Approximate values: calculated results with some random noise added.

Turning to the 2D heterostructure WS2/ZnPS3, the approximate r2SCAN+rVV10 with HSE06 band edges electron barrier from ZnPS3 into WS2 amounts to about -0.48 eV.
The predicted electron barrier from HfS2 into BN for the 2D heterostructure BN/HfS2, using approximate r2SCAN+rVV10 with HSE06 band edges, is about 3.49 eV.
The predicted electron barrier from In2Se3-oct into BN for the 2D heterostructure BN/In2Se3-oct, using approximate r2SCAN+rVV10 with HSE06 band edges, is 4.60 eV.
For reference, the approximate r2SCAN+rVV10 with HSE06 band edges electron barrier from BiTeI into BiTeBr for the 2D heterostructure BiTeBr/BiTeI is about -0.37 eV.
The approximate r2SCAN+rVV10 with HSE06 band edges electron barrier from HfS2 into MoSe2 for the 2D heterostructure MoSe2/HfS2 is 1.48 eV.
[approximate r2SCAN+rVV10 with HSE06 band edges] The electron barrier from HfNCl into BiOI for BiOI on HfNCl is about -0.4 eV.
Going by approximate r2SCAN+rVV10 with HSE06 band edges, the electron barrier from WSeS into BiITe for BiITe on WSeS should be about -0.48 eV.
For the 2D heterostructure MoTe2/PtS2, the electron barrier from PtS2 into MoTe2 at the approximate r2SCAN+rVV10 with HSE06 band edges level of theory is 0.2 eV.
The predicted electron barrier from BiBrTe into SnSe for the 2D heterostructure SnSe/BiBrTe, using approximate r2SCAN+rVV10 with HSE06 band edges, is 1.11 eV.
For the 2D heterostructure YOI/SnS2, the electron barrier from SnS2 into YOI at the approximate r2SCAN+rVV10 with HSE06 band edges level of theory is about 2.80 eV.
The approximate r2SCAN+rVV10 with HSE06 band edges value of the electron barrier from WS2 into ZrSe2 for the 2D heterostructure ZrSe2/WS2 is -1.2 eV.
Turning to the 2D heterostructure WTeSe/Bi2Se3 (remark: unreliable, as it has next to no gap), the approximate r2SCAN+rVV10 with HSE06 band edges electron barrier from Bi2Se3 into WTeSe amounts to 1.62 eV.
According to approximate r2SCAN+rVV10 with HSE06 band edges, the electron barrier from Sb2Te3 into MgAl2S4 for the 2D heterostructure MgAl2S4/Sb2Te3 equals 1.2 eV.
